Estimated by a model fitted to DFT

According to ML-predicted HSE06, the Si_Al-Sr_Al pair in θ-Al2O3 (remark: shallow levels aren't counted) has a position of the +2/+1 level above the VBM of 0.28 eV. At the estimated HSE06 level, the N interstitial directly beside Li substituting for Hf in monoclinic HfO2 (remark: shallow levels aren't counted) shows a transition level above valence band (0/-1) of 2.11 eV. According to ML-HSE06, the K_Hf-Zn_Zr complex in HfZrO4 (Pc) (an ordered alloy) (remark: shallow levels aren't counted) has a thermodynamic -1/-2 level above the valence band of 1.47 eV. According to estimated HSE06, substitutional Ba on the Ga site with the Si-on-Zn substitution as its nearest neighbour in InGaZnO4 (P2/m) (an ordered alloy) (remark: shallow levels aren't counted) has a ε(+2/+1) above the valence band maximum of 0.64 eV. According to surrogate HSE06, the Ca_Zr-Ni_i pair in monoclinic ZrO2 (P21/c) (remark: shallow levels aren't counted) has a ε(+1/0) − E_V of 1.44 eV. According to ML-HSE06, the first-neighbour pair formed by the O vacancy and Ag occupying one Ga site in β-Ga2O3 (remark: shallow levels aren't counted) has a transition level above valence band (0/-2) of 3.55 eV. According to ML-estimated HSE06, substitutional Li on the W sublattice paired with substitutional Si on the W sublattice in 2H-WSe2 (remark: shallow levels aren't counted) has an energy of the -1/-2 transition above the valence band top of 0.75 eV. At the estimated HSE06 level, a single C interstitial in the first coordination shell of P occupying one Si site in diamond cubic Si (Fd-3m) (remark: shallow levels aren't counted) shows a +1/0 ionization level above the VBM of 0.57 eV. According to ML-estimated HSE06, one Sr atom in place of a host Si atom with substitutional N on the Si site as its nearest neighbour in sinoite (Si2N2O) (remark: shallow levels aren't counted) has a -3/-4 level, VBM-referenced of 5.8 eV. At the estimated HSE06 level, a complex of substitutional Be on the Si sublattice and Sr replacing a Zr atom in zircon-type ZrSiO4 (remark: shallow levels aren't counted) shows a transition level above valence band (-2/-3) of 2.42 eV. At the ML-estimated HSE06 level, a complex of Li replacing a B atom and a vacancy on the B site in cubic BN (remark: shallow levels aren't counted) shows a transition level above valence band (-2/-3) of 3.63 eV. According to estimated HSE06, one Li atom in an interstitial position directly beside a single O atom replacing N in wurtzite GaN (P63mc) (remark: shallow levels aren't counted) has a thermodynamic charge transition level (+2/0) from the valence band of 3.09 eV.